# Estimates from a network trained on simulations for real and hypothetical materials (not simulated directly)

1. SrS3 in P-421m, N on S's site: ML-r²SCAN with HSE06 band edges (remark: further charges may be stable) acceptor level (0/1-) above Ev 1.70 eV
2. CaY2Se4 in Pnma, La_Ca: ML-r²SCAN with HSE06 band edges (remark: further charges may be stable) donor level (1+/0) above Ev 2.08 eV
3. Si1−xGex (x = 0.9375)/AlxGa1−xAs (x = 0.125) interface (substrate: Si0.375Ge0.625(001)): ML-HSE06 + SOC (remark: this method failed a lab check) conduction band offset Ec(Al0.125Ga0.875As) − Ec(Si0.0625Ge0.9375) 0.01 eV
4. Y2Sc2Pd15 in R-3m: ML-r²SCAN estimated Eg 0.00 eV
5. Pb(111) on Ca-ended CaSnO3(010) (orthorhombic perovskite structure): ML-r²SCAN+rVV10 with HSE06 band edges electron barrier height 0.75 eV
6. Be6SnO8 in P-1: ML-r²SCAN+rVV10 estimated Eg 4.71 eV
7. SrAgP in P4/mmm: ML-HSE06 estimated Eg 0.04 eV
8. crystalline TaZrSe2 gate on a-ZrO2, with 7 O/nm² at the interface: ML-r²SCAN (remark: a learned potential made the glass; this method failed a lab check) effective metal work function 4.17 eV